Estimated by a model fitted to DFT

Q: What does ML-estimated r2SCAN+rVV10 give for P63/mcm Zr5Al3C(0001) on P63/mmc Ti2InN(0001)?
A: The ideal work of separation is 4.1 J/m^2.

Task: estimate the ML-estimated r2SCAN+rVV10 result for Pm-3m YZn(100) on I41/amd WB(001).
Answer: ideal work of separation 3.6 J/m^2

Q: What does ML-estimated r2SCAN+rVV10 give for KPrS2(0001) covered by SrF2(111)?
A: The ideal work of separation is 0.3 J/m^2.

Task: estimate the ML-estimated r2SCAN+rVV10 result for P-3m1 TiSe2(0001) on Fm-3m Co2FeAl(111).
Answer: ideal work of separation 1.6 J/m^2

Task: estimate the ML-estimated r2SCAN+rVV10 result for KDyS2(10-14) covered by Ta2N(10-10) (remark: this method failed a lab check: work of separation).
Answer: ideal work of separation 1.5 J/m^2

Q: What does ML-estimated r2SCAN+rVV10 give for SrSb2O6(10-11) covered by CuTe(001) (remark: this method failed a lab check: work of separation)?
A: The ideal work of separation is 0.3 J/m^2.

Task: estimate the ML-estimated r2SCAN+rVV10 result for Ir3Ge7(110) covered by Pd(111).
Answer: ideal work of separation 3.5 J/m^2

Task: estimate the ML-estimated r2SCAN+rVV10 result for Pd4Se(001) covered by Gd2BiO2(001).
Answer: ideal work of separation 3.7 J/m^2